Read every value below as a machine-learned estimate of what the stated method would give, not as a calculation or measurement. Some random noise has been added.

For interstitial C next to interstitial Ti in diamond-cubic Ge (Fd-3m), we find the estimated HSE association energy (energy released on pairing) for neutral defects to be about 2.1 eV.
As for C on a host lattice site at the VIr₃ (relaxed from COD 1538096)/Si(111) interface (remark: an idealized interface), the interface segregation energy (referenced to the dopant inside the semiconductor, negative if the best interface site attracts it) with estimated r²SCAN comes out at about -0.2 eV.
Property: binding energy (positive if they attract) (between neutral defects); system: the complex formed by an interstitial C atom and a Mo substitutional (C_i–Mo_Si) in elemental silicon-I; estimated HSE value: about 2.57 eV.
Based on estimated HSE, the binding energy (positive if they attract) (between neutral defects) for the Zn_Ge-O_Ge complex in zinc-blende Si0.5Ge0.5 (an ordered alloy) is estimated at 1.05 eV.
When Ru(0001) on γ-LiAlO2-structured LiAlO₂(100) with Cl at a coverage of 0.13 ML between them (remark: this method failed a lab check: a work of adhesion's change between two substrates) is treated with estimated r2SCAN+rVV10, the work of separation after relaxation is 0.3 J/m².
System: Mg replacing Ge complexed with the W interstitial in zinc-blende Si0.5Ge0.5 (an ordered alloy); functional: estimated HSE; binding energy (positive if they attract) (between neutral defects): 2.2 eV.
At the estimated r2SCAN+rVV10 level, the relaxed work of adhesion for Cu(111) on M′-fergusonite-structured YTaO₄(010) with Al at 7.5 atoms per nm² between them (remark: this method failed a lab check: a work of adhesion's change between two substrates) is about 1.14 J/m².
What does estimated r²SCAN give for the segregation energy (final minus initial energy as the dopant leaves the semiconductor interior for the best interface site) of As at a site normally held by Si located at the SiGe(110)/WSi₂ (MoSi2 type) boundary (remark: an idealized interface)? about -0.9 eV.
Q: What is the estimated r²SCAN solute segregation energy (energy with the dopant at its preferred interface site less that with it in the semiconductor) for S on a host lattice site placed at the Ir₂Si-on-Ge(001) interface (remark: an idealized interface)? A: -2.2 eV.
For Sb on Sn's site next to Se on O's site in rutile SnO2 (P42/mnm), we find the estimated HSE complex binding energy (neutral pair from neutral constituents, energy cost of separating the pair) to be -0.6 eV.
We report the estimated r²SCAN bulk-to-interface transfer energy (dopant energy at the best interface site minus that in the semiconductor) for the F interstitial at the boundary between Si(001) and a film of Ba (bcc) (remark: an idealized interface) as -4.0 eV.
The estimated r²SCAN value of the interface segregation energy (lowest-energy interface site minus semiconductor bulk site) for one Ru atom in an interstitial position at the junction of Sc and Ge(110) (remark: an idealized interface) is -2.9 eV.
This section concerns an interface between HfGe and Si(111) containing an extra Ta atom between lattice sites (remark: an idealized interface), whose interface segregation energy in estimated r²SCAN is -3.8 eV.
System: the S2V complex in diamond cubic Si (Fd-3m) with Na at an interstitial site attached (remark: all defects neutral); functional: estimated HSE; stepwise interstitial binding energy: about 2.78 eV.
